compound & theory & remark & formation energy [eV per atom] \\
\hline
amorphous S51Ge37Ga12 & ML-r2SCAN+D3 & a learned potential made the glass & -0.29 \\
amorphous La49Si38Y13 oxynitride with 6% N & ML-r²SCAN & a learned potential made the glass & -3.36 \\
amorphous SrO–SiO2–Al2O3 (46.5 mol% SrO, 45.4 mol% SiO2, 8.1 mol% Al2O3) & ML-r²SCAN & a learned potential made the glass & -3.17 \\
amorphous Po93Sr7 oxide & ML-r²SCAN & a learned potential made the glass & -1.29 \\
amorphous Te60As23Sb17 & ML-r2SCAN+D3 & a learned potential made the glass & 0.07 \\
amorphous Si0.44Y0.31Sc0.25O1.32N0.27 & ML-r²SCAN & a learned potential made the glass & -3.05 \\
amorphous La45As30Al25 oxide & ML-r²SCAN & a learned potential made the glass & -3.08 \\
amorphous SiO2–TiO2–Al2O3 (45.6 mol% SiO2, 37.4 mol% TiO2, 17 mol% Al2O3) & ML-r²SCAN & a learned potential made the glass & -3.00 \\
amorphous Ge30Te28Sb25Si17 & ML-r2SCAN+D3 & a learned potential made the glass & 0.07 \\
amorphous Si96Mg4 oxide & ML-r²SCAN & a learned potential made the glass & -2.92 \\
amorphous Si53Sr42Ti5 oxynitride with 27% N & ML-r²SCAN & a learned potential made the glass & -2.61 \\
amorphous Si0.41Al0.38Ta0.21O0.98N0.62 & ML-r²SCAN & a learned potential made the glass & -2.18 \\
amorphous As33Se67 & ML-r2SCAN+D3 & a learned potential made the glass & 0.00 \\
amorphous As53Al42Ti5 oxynitride with 32% N & ML-r²SCAN & a learned potential made the glass & -1.92 \\
amorphous Se40Ga38Si22 & ML-r2SCAN+D3 & a learned potential made the glass & -0.38 \\
amorphous Al2O3–Y2O3–Ta2O5–TiO2 (58.7 mol% Al2O3, 26 mol% Y2O3, 7.7 mol% Ta2O5, 7.7 mol% TiO2) & ML-r²SCAN & a learned potential made the glass & -3.30 \\